Learned estimates of DFT results for possibly hypothetical materials (not calculations):

[ML-r2SCAN] VCr2CN (space group P1): ρλ product along the least favorable axis = 50 ×10⁻¹⁶ Ω m²
[ML-r2SCAN] barium silver aluminum telluride (Ba2AgAlTe6) (space group C2/m): atomization energy per atom = 3.35 eV/atom
[ML-r2SCAN+rVV10] Pmmn Cu3Al(100) on Im-3m Ta(100), fit 4: work function difference (film minus the substrate) = 0.95 eV
[ML-r2SCAN+U and HSE06] Y2Ti7Mn4Ge3O24 (space group P-4): maximum piezoelectric energy-harvesting figure of merit (FOM) = 2.97 GPa